Surrogate-model predictions

Within surrogate r2SCAN+rVV10, WN (10-10) deposited on V<sub>2</sub>Se<sub>9</sub> (110) (remark: this method failed a lab check: work of separation) is found to have a work of interfacial separation of 0.47 J m⁻².
Within surrogate r2SCAN+rVV10, Zr<sub>5</sub>Si<sub>3</sub> (10-10) deposited on Rb<sub>2</sub>Se (110) (remark: this method failed a lab check: work of separation) is found to have a work of interfacial separation of 1.06 J m⁻².
TiTc (110) deposited on Mo (111) was studied in surrogate r2SCAN+rVV10, where its work of interfacial separation equals 4.58 J m⁻².
MoB (001) deposited on BaO<sub>2</sub> (110) was studied in surrogate r2SCAN+rVV10 (remark: this method failed a lab check: work of separation), where its work of interfacial separation equals 0.88 J m⁻².
Within surrogate r2SCAN+rVV10, Ag (100) deposited on Y<sub>3</sub>Ge<sub>5</sub> (011) is found to have a work of interfacial separation of 1.73 J m⁻².
Within surrogate r2SCAN+rVV10, Ta<sub>2</sub>Ni (110) deposited on HfSi<sub>2</sub> (010) is found to have a work of interfacial separation of 5.04 J m⁻².
Within surrogate r2SCAN+rVV10, HoHg (100) deposited on Y<sub>3</sub>TaO<sub>7</sub> (010) (remark: this method failed a lab check: work of separation) is found to have a work of interfacial separation of 1.91 J m⁻².
Within surrogate r2SCAN+rVV10, WSi<sub>2</sub> (001) deposited on CaSO<sub>4</sub> (001) (remark: this method failed a lab check: work of separation) is found to have a work of interfacial separation of 0.4 J m⁻².
LuIr<sub>2</sub> (111) deposited on NaI (100) was studied in surrogate r2SCAN+rVV10 (remark: this method failed a lab check: work of separation), where its work of interfacial separation equals 0.87 J m⁻².
Within surrogate r2SCAN+rVV10, CuAl<sub>2</sub> (110) deposited on MgSiAs<sub>2</sub> (001) (remark: this method failed a lab check: work of separation) is found to have a work of interfacial separation of 1.53 J m⁻².
Within surrogate r2SCAN+rVV10, a Be (0001)/Sn-terminated SrSnO<sub>3</sub> (010) stack (remark: this method failed a lab check: a work of adhesion's change between two substrates) is found to have a work of separation (WoS) of 2.36 J m⁻².
Within surrogate r2SCAN+rVV10, Cu<sub>2</sub>GeTe<sub>3</sub> (121) deposited on Ir (111) is found to have a work of interfacial separation of 2.48 J m⁻².
HfO<sub>2</sub> (001) (Pbca) deposited on SrSe (100) was studied in surrogate r2SCAN+rVV10, where its work of interfacial separation equals 0.93 J m⁻².
Within surrogate r2SCAN+rVV10, PdHg (111) deposited on VS<sub>4</sub> (11-1) (remark: this method failed a lab check: work of separation) is found to have a work of interfacial separation of 0.88 J m⁻².
WN (10-12) deposited on HoS (100) was studied in surrogate r2SCAN+rVV10, where its work of interfacial separation equals 2.56 J m⁻².
Within surrogate r2SCAN+rVV10, LaB<sub>6</sub> (111) deposited on Co<sub>2</sub>MnSi (111) is found to have a work of interfacial separation of 2.93 J m⁻².
Within surrogate r2SCAN+rVV10, Cu<sub>3</sub>Au (100) deposited on Nb<sub>2</sub>AlC (0001) is found to have a work of interfacial separation of 4.62 J m⁻².
InBr (010) (Cmcm) on a K2PtCl6 (100) (Fm-3m) substrate was studied in surrogate r2SCAN+rVV10, where its work of interfacial separation equals 0.31 J m⁻².
P21/c Ba2Bi2O5(100) on P-3m1 SnS2(0001) was studied in surrogate r2SCAN+rVV10, where its work of interfacial separation equals 0.27 J m⁻².
Within surrogate r2SCAN+rVV10, ZrSi<sub>2</sub> (001) deposited on Ir<sub>2</sub>Si (010) is found to have a work of interfacial separation of 3.99 J m⁻².
Within surrogate r2SCAN+rVV10, HgF<sub>2</sub> (111) deposited on Ag<sub>2</sub>SeO<sub>4</sub> (001) is found to have a work of interfacial separation of 0.71 J m⁻².
WO<sub>3</sub> (001) deposited on Cu<sub>2</sub>HgSiTe<sub>4</sub> (001) was studied in surrogate r2SCAN+rVV10, where its work of interfacial separation equals 0.3 J m⁻².
Within surrogate r2SCAN+rVV10, Mo<sub>5</sub>Si<sub>3</sub> (110) deposited on Li<sub>2</sub>AgSb (110) (remark: this method failed a lab check: work of separation) is found to have a work of interfacial separation of 1.94 J m⁻².
CuBSe<sub>2</sub> (101) deposited on hexagonal GaN (11-20) was studied in surrogate r2SCAN+rVV10, where its work of interfacial separation equals 1.19 J m⁻².
Within surrogate r2SCAN+rVV10, ScF<sub>3</sub> (110) deposited on AgAlO<sub>2</sub> (10-10) is found to have a work of interfacial separation of 0.69 J m⁻².
MgAu (111) deposited on Ba<sub>3</sub>SnO (100) was studied in surrogate r2SCAN+rVV10, where its work of interfacial separation equals 1.61 J m⁻².
Within surrogate r2SCAN+rVV10, LaH<sub>2</sub> (111) deposited on CoGe (001) is found to have a work of interfacial separation of 2.81 J m⁻².
MgAg (111) deposited on AgBr (100) was studied in surrogate r2SCAN+rVV10 (remark: this method failed a lab check: work of separation), where its work of interfacial separation equals 1.49 J m⁻².
Within surrogate r2SCAN+rVV10, Nb (111) deposited on NbAs (103) is found to have a work of interfacial separation of 3.18 J m⁻².
Within surrogate r2SCAN+rVV10, Mo<sub>3</sub>Ge (100) deposited on Mo<sub>2</sub>GaC (0001) is found to have a work of interfacial separation of 4.68 J m⁻².
Within surrogate r2SCAN+rVV10, R-3c InF3(10-14) on Pm-3m Sr3BiN(110) is found to have a work of interfacial separation of 1.9 J m⁻².
Within surrogate r2SCAN+rVV10, NdSe (100) deposited on MgB<sub>2</sub> (10-10) is found to have a work of interfacial separation of 2.05 J m⁻².